Calculated results with some random noise added

Formula; Symmetry; Case; Functional; Remark; Result
CuAu-I ordered In0.5Ga0.5As; -; defect pair of Si incorporated on the Ga sublattice and a missing In atom, ordered alloy; approximate hybrid DFT (HSE06); "Si_Ga–v_In(-1) can rearrange into a lower defect; Si_Ga–v_In can rearrange into a lower defect; v_In can rearrange into a lower defect"; binding energy for (Si_Ga-v_In)′ from Si_Ga^• + v_In′′ (> 0 is attractive) 0.85 eV
zinc blende ZnTe; -; defect pair of N incorporated on the Te sublattice and a missing Te atom; approximate hybrid DFT (HSE06); "the host may rearrange around N_Te–v_Te(-1); N_Te–v_Te can rearrange into a lower defect; v_Te can rearrange into a lower defect"; binding energy for (N_Te-v_Te)′ from N_Te′ + v_Te^× (> 0 is attractive) -0.06 eV
diamond (carbon); -; defect pair of substitutional Ge and substitutional S; approximate hybrid DFT (HSE06); -; E(0/+) - E_VBM 3 eV
HfSiO4; I41/amd; N on O's site next to Y on Hf's site; approximate hybrid DFT (HSE06); -; binding energy for (N_O-Y_Hf)′ from N_O^× + Y_Hf′ (> 0 is attractive) -0.23 eV
ferroelectric orthorhombic hafnia; -; defect pair of Al incorporated on the Hf sublattice and F incorporated on the O sublattice; approximate hybrid DFT (HSE06); the host may rearrange around Al_Hf–F_O(+2); E(+/2+) - E_VBM 0.84 eV
wurtzite gallium(III) nitride; No. 186; defect pair of Si incorporated on the Ga sublattice and a missing Ga atom; approximate hybrid DFT (HSE06); -; binding energy for (Si_Ga-v_Ga)′ from Si_Ga^• + v_Ga′′ (> 0 is attractive) 0.92 eV
c-silicon; -; defect pair of an interstitial N atom and an interstitial O atom; approximate hybrid DFT (HSE06); -; binding energy for (N_i-O_i)^• from N_i^• + O_i^× (> 0 is attractive) 1.84 eV
wurtzite zinc(II) oxide; No. 186; defect pair of Mg incorporated on the Zn sublattice and Sn incorporated on the Zn sublattice; approximate hybrid DFT (HSE06); -; binding energy for (Mg_Zn-Sn_Zn)^•• from Mg_Zn^× + Sn_Zn^•• (> 0 is attractive) -0.04 eV
corundum (aluminum oxide); -; defect pair of N incorporated on the O sublattice and an interstitial H atom; approximate hybrid DFT (HSE06); "N_O–H_i(+4) may not be converged; the host may rearrange around N_O–H_i(+4)"; E(2+/4+) - E_VBM 0.56 eV
fcc platinum; No. 225; F diffusing interstitially; approximate DFT (r2SCAN); -; energy barrier for three-dimensional migration 0.5 eV
zinc blende ZnSe; -; defect pair of Al incorporated on the Zn sublattice and a missing Se atom; approximate hybrid DFT (HSE06); -; E(+/3+) - E_VBM 0.57 eV
hexagonal boron nitride; No. 194; Mn diffusing interstitially, q=0, unpaired electrons: 3; approximate DFT (r2SCAN); -; migration barrier in the (0 0 1) plane 0.44 eV
monoclinic zirconium dioxide; No. 14; defect pair of Ga incorporated on the Zr sublattice and Mg incorporated on the Zr sublattice; approximate hybrid DFT (HSE06); the host may rearrange around Ga_Zr–Mg_Zr(0); binding energy for neutral pair from neutral constituents (> 0 is attractive) 1.09 eV
zinc-blende SiGe; F-43m; P on Ge's site next to interstitial F, an ordered alloy; approximate hybrid DFT (HSE06); F_i can rearrange into a lower defect; binding energy for neutral pair from neutral constituents (> 0 is attractive) 1.74 eV
rutile SnO2; P42/mnm; Al on Sn's site next to Zn on Sn's site; approximate hybrid DFT (HSE06); the host may rearrange around Al_Sn–Zn_Sn(-1); E_CBM - E(2-/-) 1.53 eV
beta-silicon nitride; -; defect pair of C incorporated on the Si sublattice and Ge incorporated on the Si sublattice; approximate hybrid DFT (HSE06); -; binding energy for Fermi level at the valence band maximum (> 0 is attractive) 0.32 eV
2H-MoS2; P63/mmc; F on S's site next to a vacancy of Mo; approximate hybrid DFT (HSE06); -; binding energy for neutral pair from neutral constituents (> 0 is attractive) 2.46 eV
hexagonal La2O3; P-3m1; F on O's site next to a vacancy of O; approximate hybrid DFT (HSE06); -; binding energy for Fermi level at the host's own trapped hole's level (> 0 is attractive) -0.61 eV
wurtzite AlN; P63mc; interstitial H next to interstitial N; approximate hybrid DFT (HSE06); -; binding energy for Fermi level in the middle of the gap (> 0 is attractive) 2.08 eV
SiC; P63mc; F migration by the interstitial mechanism, 4H, charge -1; approximate DFT (r2SCAN); -; migration barrier in the (0 0 1) plane 2.97 eV
SrTiO3; I4/mcm; Cl migration by the interstitial mechanism, tetragonal, charge -1; approximate DFT (r2SCAN); -; energy barrier for three-dimensional migration 1.72 eV
monoclinic gallium(III) oxide; -; defect pair of N incorporated on the O sublattice and Si incorporated on the Ga sublattice; approximate hybrid DFT (HSE06); -; binding energy for neutral pair from neutral constituents (> 0 is attractive) 2.03 eV
ordered Hf0.5Zr0.5O2; No. 7; defect pair of Si incorporated on the Hf sublattice and W incorporated on the Hf sublattice, ordered alloy; approximate hybrid DFT (HSE06); -; binding energy for neutral pair from neutral constituents (> 0 is attractive) 0.24 eV
cubic yttria; No. 206; defect pair of Al incorporated on the Y sublattice and an O interstitial; approximate hybrid DFT (HSE06); -; binding energy for Fermi level at the conduction band minimum (> 0 is attractive) -0.11 eV
rutile titania; No. 136; missing O atom; approximate hybrid DFT (HSE06); sensitive to the host's soft mode; E(+/2+) - E_VBM 2.99 eV
2H-tungsten disulphide; No. 194; defect pair of Nb incorporated on the W sublattice and a missing W atom; approximate hybrid DFT (HSE06); Nb_W–v_W(-3) may not be converged; E(3-/2-) - E_VBM 1.2 eV
bixbyite indium(III) oxide; -; defect pair of C incorporated on the O sublattice and Mo incorporated on the In sublattice; approximate hybrid DFT (HSE06); a level of C_O–Mo_In may be missing; binding energy for Fermi level at the conduction band minimum (> 0 is attractive) 2.05 eV
IGZO (InGaZnO4); No. 10; defect pair of Mg incorporated on the Zn sublattice and an O interstitial, ordered alloy; approximate hybrid DFT (HSE06); -; binding energy for (Mg_Zn-O_i)^× from Mg_Zn^× + O_i^× (> 0 is attractive) 0.04 eV
zinc blende indium(III) phosphide; No. 216; defect pair of Zn incorporated on the In sublattice and a missing In atom; approximate hybrid DFT (HSE06); "Zn_In–v_In(0) can rearrange into a lower defect; the host may rearrange around Zn_In–v_In(0); Zn_In–v_In can rearrange into a lower defect; v_In(0) can rearrange into a lower defect; the host may rearrange around v_In(0); v_In can rearrange into a lower defect"; binding energy for (Zn_In-v_In)^× from Zn_In′ + v_In^× + h⁺ (> 0 is attractive) 2.3 eV
alpha-quartz SiO2; P3221; B on Si's site next to Ga on Si's site; approximate hybrid DFT (HSE06); the host may rearrange around B_Si–Ga_Si(0); binding energy for neutral pair from neutral constituents (> 0 is attractive) 1.46 eV